Estimated by a model fitted to DFT

Calculations on Pm-3n V3Sb(111) on Fm-3m Rb2PtCl6(111) with estimated r²SCAN+rVV10 (remark: this method failed a lab check: work of separation) yield a work of separation of 1.72 J/m2.
With estimated r²SCAN+rVV10, we obtain for Cmcm YGe(111) on Pnma ZrGe(010) a work of separation of 1.97 J/m2.
With estimated r²SCAN+rVV10, we obtain for LuNiSb (110) deposited on InAs (110) a work of separation of 1.95 J/m2.
With estimated r²SCAN+rVV10, we obtain for Co2Al9 (001) deposited on MoB (001) a work of separation of 4 J/m2.
Calculations on Gd2BiO2 (101) deposited on CuSbS2 (100) with estimated r²SCAN+rVV10 (remark: this method failed a lab check: work of separation) yield a work of separation of 1.04 J/m2.
With estimated r²SCAN+rVV10, we obtain for Cmcm TiSi2(010) on Cc Cu2GeS3(010) (remark: this method failed a lab check: work of separation) a work of separation of 2.14 J/m2.
With estimated r²SCAN+rVV10, we obtain for W2B (001) deposited on Fe4N (110) a work of separation of 5.37 J/m2.
Calculations on Ru2B3 (10-10) deposited on Ni3Se2 (01-12) with estimated r²SCAN+rVV10 yield a work of separation of 1.81 J/m2.
Calculations on P63/mmc Nb2AlC(0001) on Fm-3m HfB12(111) with estimated r²SCAN+rVV10 yield a work of separation of 8.28 J/m2.
With estimated r²SCAN+rVV10, we obtain for Cu (110) deposited on LaYO3 (001) (remark: this method failed a lab check: work of separation) a work of separation of 1.61 J/m2.
Calculations on the Be (0001)–B-terminated aluminium diboride-structured YB2 (0001) interface with estimated r²SCAN+rVV10 (remark: this method has passed no lab check, and failed one on pairs that react) yield a work of separation of 4.35 J/m2.
Calculations on YZn (110) deposited on CuMnAs (100) with estimated r²SCAN+rVV10 yield a work of separation of 2.3 J/m2.